Machine-learning estimates for real and hypothetical materials

ML-r2SCAN+U predicts that Ga5Cr7O17 (Cmcm) has a vibrational free energy at 50 K of 74.9 meV/atom.
ML-r²SCAN predicts that Ba2MgCu3P4 (P-4m2) has an ε_2 at 1 eV excluding the intraband (Drude) term of 3.90.
ML-r²SCAN predicts that Pb4EuSb3O13 (Cm) has an energy distance to the next-lowest conduction band with the same spin orientation of 1.70 eV.
ML-r²SCAN predicts that Mo4ZnCuC2 (Cmcm) has a mean sound velocity v_m of 3.96 km/s.